LaCoPdSi2 in P6/mmm, No. 191 / ML-PBEsol / shear modulus: 68 GPa
Ca2Ti3Zn24Ag3 in Pma2, No. 28 / ML-r2SCAN / plasma frequency: 2.9 eV
Zn(0001) deposited on ReB2(10−10) / ML-r2SCAN+rVV10 (remark: this method failed a lab check) / work of separation: 2.8 J/m²
CdBiAs in P1, No. 1 / ML-r2SCAN / predicted band gap: 0.0 eV
WMoSe2S2 in P-6m2, No. 187, substitutional Re impurity at the Mo site, in the growth that favours it most / ML-r2SCAN+rVV10 with HSE06 band edges (remark: further charges may be stable) / formation energy with Fermi level in mid gap: 0.5 eV
In2S3 (0001) surface in R-3m, No. 166 / ML-r2SCAN+rVV10 / ionization potential: 7.1 eV
Al2AgGeBH2O8 in I-4, No. 82 / ML-HSE06 / electronic permittivity: 2.7
Sn2TeS in Pmc21 / ML-r2SCAN+rVV10 / hole mass: 0.31 m_e